Estimates, from a fitted model

# ML-estimated formation enthalpy [eV/atom]; ML-estimated bulk modulus K [GPa]; ML-estimated Debye temperature [K]
Ce2MgF3 | -3.22 77 323
Ba2Au5ClO9 | -1.02 90 222
BaCe0.96Y0.04O2.975 | -3.53 110 368
KGaBr4 | -1.43 11 131
PdW8 (space group I4/mmm) | 0.05 310 342
Ca2TbH3O5 | -2.57 65 412
ZrBr4 | -1.58 11 127
La1.2Fe0.8S3 | -1.76 72 291
Cd2VHO5 | -1.74 78 310
NbSe2Cl7 | -0.95 10 155
In2Sb | -0.05 44 135
FeNi2B2 | -0.28 240 555
LiGaH4 | -0.14 10 294
Zr3SeO9 | -2.89 160 485
Cs3H10MnN5 | -0.38 20 224
Nb3O2 | -1.75 240 479